Estimates for ideal, clean interfaces

[ML-r²SCAN+rVV10] rhombohedral SrCN2(01-12)/orthorhombic CaZrO3(010) interface: work of separation = 1.2 J m-2
[ML-r²SCAN+rVV10] orthorhombic PbZrO3(001)/cubic NbRuSb(100) interface: work of separation = 1.5 J m-2